For the model, CoC5N7 gets an ML-estimated hardness of 2.95 GPa.